Estimates for ideal, clean interfaces

Task: estimate the estimated r2SCAN+rVV10 result for cubic BP(110) grown on cubic Li3Sb(110).
Answer: work of separation 1.1 J/m2

Q: What does estimated r2SCAN+rVV10 give for cubic ScS(100) grown on orthorhombic Al2TiO5(010) (remark: this method failed a lab check: work of separation)?
A: The work of separation is 1.2 J/m2.

Task: estimate the estimated r2SCAN+rVV10 result for L12 ScRh3(100) grown on tetragonal TiAl3(001).
Answer: work of separation 6.3 J/m2

Q: What does estimated r2SCAN+rVV10 give for Os(0001) on top of N-terminated Ta2N(11−21) (ε-Fe2N structure) (remark: this method has passed no lab check, and failed one on pairs that react)?
A: The work of separation is 3.6 J/m2.